Properties predicted by machine learning for real and hypothetical materials (not first-principles results).

| Compound | Symmetry | System | Method | Remark | Result |
|---|---|---|---|---|---|
| P63/mmc Re(10-11) on Fddd Sc2Te3(001) | - | - | ML-r2SCAN+rVV10 with HSE06 band edges | this method failed a lab check | barrier height Φ$_{Bn}$ 0.12 eV |
| Al$_7$Ni$_3$ (105) surface | P4/mmm, No. 123 | - | ML-r2SCAN | - | surface formation energy 1.41 J m-2 |
| SrTeSe$_2$ | Pm, No. 6 | Cl dopant on a Se site (ClSe) | ML-HSE06 | further charges may be stable | transition level ε(+1/0) measured from the VBM 0.94 eV |
| Hf$_5$Ge$_3$ (11-22) surface | P6$_3$/mcm, No. 193 | - | ML-r2SCAN+rVV10 | - | vacuum work function 3.90 eV |
| amorphous Ge48Ga9S28Te15 | - | - | ML-r2SCAN+D3 | a learned potential made the glass | predicted band gap E$_g$ excluding band-tail states 1.31 eV |
| Ni(001) on MoB2(10−14) (rhombohedral MoB2 structure) | - | - | ML-r2SCAN+rVV10 | this method failed a lab check | work of separation (WoS) 4.30 J m-2 |
| NiSbVO5 | Pmn21 | - | ML-r2SCAN+U+rVV10 | - | hole effective mass 4.9 m_0 |
| NaCeNiF6 | Cmmm | - | ML-r2SCAN+U and HSE06 | - | static dielectric constant κ 8.3 |
| V2Ga5 on AlGaN2(10-10) | - | - | ML-r2SCAN with HSE06 band edges | this method failed a lab check | barrier height Φ$_{Bn}$ 1.66 eV |
| Cu$_3$Te$_2$Se (10-11) surface | R-3m, No. 166 | - | ML-RPBE | - | ΔE_OOH* (RPBE) 4.25 eV |
| Sc$_3$RuC$_4$ contact to AlGaN$_2$(0001) | - | - | ML-r2SCAN with HSE06 band edges | this method failed a lab check | barrier height Φ$_{Bn}$ 1.08 eV |
| CsYCdBr$_6$ | P312, No. 149 | - | ML-r2SCAN+rVV10 | - | E$_{form}$ -1.76 eV atom⁻¹ |
| interface of β-Al$_{0.25}$Ga$_{1.75}$O$_3$ with β-Ga$_2$O$_3$ on a (010) β-Ga$_2$O$_3$ substrate | - | - | an ML model of a dielectric-dependent hybrid + spin-orbit coupling | this method failed a lab check | valence band offset ΔE$_v$ (positive if lower in the second layer) 0.03 eV |
| a-Ga$_{20}$As$_{24}$Sb$_{20}$S$_{36}$ (at.%) | - | - | an ML model of a learned potential | - | ρ$_{mass}$ 4.43 g/cc |
| Y$_9$Zn$_5$Pd$_9$ | P-6m2, No. 187 | - | ML-r2SCAN | - | E$_{form}$ -0.77 eV atom⁻¹ |
| Co$_{57}$In$_{15}$Si$_{28}$ metallic glass (at.%) | - | - | ML-r2SCAN+rVV10 | a learned potential made the glass | mass density ρ$_m$ 7.54 g/cc |